Estimated by a model fitted to DFT

film of Na(110) [Im3̄m] on TiO₂(101) [P4₂/mnm] by ML-predicted r²SCAN+rVV10 (remark: this method failed a lab check: work of separation) → work of separation per unit area 1.34 J/m²
film of NbRu(101) [P4/mmm] on BaWO₄(101) [I4₁/a] by ML-predicted r²SCAN+rVV10 (remark: this method failed a lab check: work of separation) → work of separation per unit area 1.04 J/m²
film of Fe(110) [Im3̄m] on BaMg₂Sb₂(0001) [P3̄m1] by ML-predicted r²SCAN+rVV10 (remark: this method failed a lab check: work of separation) → work of separation per unit area 1.83 J/m²
film of AuSn(101̄1) [P6₃/mmc] on LaAsTe(101) [Pnma] by ML-predicted r²SCAN+rVV10 (remark: this method failed a lab check: work of separation) → work of separation per unit area 1.11 J/m²